Estimates, from a fitted model

ML-estimated band-gap energy [electron-volts]:
LaEuO3 | 3.63
AgH₃(SeO₃)₂ | 4.03
BaCsB5O9 | 4.69
sodium ytterbium copper sulfide (Na₀.₉₉YbCu₀.₀₁S₂) | 2.67
HfSe₀.₃₉S₁.₆₁ | 1.73
barium tantalum niobium oxide (Ba₁.₈₈Ta₁₃.₅Nb₁.₅O₃₂) | 0.28
BSb₀.₈₅Sn₀.₁₅ | 1.29
yttrium aluminum magnesium selenide (YAlMgSe₄) | 2.79
InCu₀.₉₅Li₀.₀₅GeSe₄ | 1.47
potassium praseodymium mercury arsenide (K₄PrHgAs₃) | 0.89
CoPb₂P₂O₈ | 3.55
platinum zirconium oxide (Pt₀.₄Zr₀.₆O₂) | 2.48
CdSe0.94O0.06 | 1.66
PrMgAsO | 1.95
Fe₃Sb₂Se₈ (#198) | 0.57
ZnO₆OsSm₂ | 0.90
copper lithium gallium oxide (Cu₀.₁₃Li₀.₈₇GaO₂) | 3.04
Ba(CO)₂ | 3.70
CdBiBr₀.₇₅Cl₀.₂₅O₂ | 2.85
KAs₅Pb₄O₁₂ | 3.02
Pt0.4Hf0.6Se2 | 0.86
Na₂HfTeO₆ | 3.63
cesium potassium bismuth oxide (Cs₂KBiO₆) | 2.30
Co₃Ag₂H₂O₆ | 1.53